| crystal | symmetry | theory | largest thickness coupling k2 [%] |
|---|---|---|---|
| Na2Sc2TeS3 | C2 | ML-r²SCAN | 0.9 |
| CdZnTeS | Cc | ML-r2SCAN+rVV10 and r2SCAN | 0.4 |
| FeHfVO₆ | P2₁3 | ML-r2SCAN+U and HSE06 | 0.2 |
| CuSiAsSe | R3m | ML-r²SCAN | 0.2 |
| BaAcON | Pca21 | ML-r²SCAN | 31.9 |
| Sr₃Si₂O₅(OH)₄ | C2 | ML-r2SCAN+rVV10 and r2SCAN | 0.6 |
| BaAlH₅ | Pna2₁ | ML-r²SCAN | 5.5 |
| KLi₂TiTlS₄ | Pc | ML-r²SCAN | 1.2 |
| CsGa₃O₅ | P2₁2₁2₁ | ML-r²SCAN | 0.6 |
| BaCdSiSe₄ | Cmc2₁ | ML-r2SCAN+rVV10 and r2SCAN | 1.0 |
| Cs₂PdIrO₄ | Amm2 | ML-r²SCAN | 0.3 |
| GeAs₂O₅ | P2₁ | ML-r²SCAN | 4.2 |
| La₃Cu₃Sb₄ | I-43d | ML-r2SCAN+rVV10 and r2SCAN | 0.6 |
| chalcopyrite MgGeSb₂ | - | ML-r2SCAN+rVV10 and r2SCAN | 0.0 |
| InAl₇N₈ | Cm | ML-r²SCAN | 5.6 |
| CdInPS | P4₃2₁2 | ML-r²SCAN | 0.1 |
| Rb₄MgV₅O₁₅I | P4 | ML-r²SCAN | 12.4 |
| Bi₃GaS₆ | R3m | ML-r2SCAN+rVV10 and r2SCAN | 9.0 |
| Ag2MgSiSe4 | I-42m | ML-r²SCAN | 1.1 |
| In₂V₂O₇ | Cm | ML-r2SCAN+U and HSE06 | 2.4 |
| ZnCdS2 | R3m | ML-r²SCAN | 0.9 |
| ZnGa2Te3S | P1 | ML-r2SCAN+rVV10 and r2SCAN | 0.3 |
| PbSnS₂ | R3m | ML-r2SCAN+rVV10 and r2SCAN | 35.6 |
| Ag2ScAlTe4 | I-4 | ML-r2SCAN+rVV10 and r2SCAN | 0.3 |
| BaCa₃Cu₂O₆ | Cm | ML-r2SCAN and HSE06 | 0.2 |
| Sr₂ScGaS₅ | Cmc2₁ | ML-r²SCAN | 0.3 |
| BaScON | Pca21 | ML-r²SCAN | 11.4 |
| MgHgTe₂ | I-42d | ML-r²SCAN | 0.2 |
| MgZnS2 | P-4m2 | ML-r²SCAN | 0.9 |
| ScSbO₄ | Pnc2 | ML-r²SCAN | 1.0 |
| Mg₂MoO₄(SeO₃) | P2₁ | ML-r²SCAN | 5.2 |
| Sr₂ZnSbP | Cmc2₁ | ML-r2SCAN+rVV10 and r2SCAN | 0.5 |